Task: estimate the ML-r2SCAN meta-GGA result for Co3VSe2S2 (P-1).
Answer: CBM effective mass 3.9 m0

Task: estimate the ML-r²SCAN+rVV10 result for C16H14N4O2 (P2/m).
Answer: CBM effective mass 4.8 m0

Task: estimate the ML-r²SCAN+rVV10 result for HoTeI (Pmmn).
Answer: CBM effective mass 0.67 m0

Task: estimate the ML-r²SCAN+U+rVV10 result for K3MnI5 (I4/mcm).
Answer: CBM effective mass 6.3 m0

Task: estimate the ML-r2SCAN meta-GGA result for InCr5Se8 (Cm).
Answer: CBM effective mass 1.57 m0

Q: What does ML-r²SCAN+rVV10 give for Ge2H3ON5 (P21/m)?
A: The CBM effective mass is 0.48 m0.

Task: estimate the ML-HSE06 with spin-orbit coupling where it matters, over all directions result for MgIn4As4S (R3m).
Answer: CBM effective mass 0.068 m0

Q: What does ML-r²SCAN+rVV10 give for AgTcO4La (C2/m)?
A: The CBM effective mass is 2.72 m0.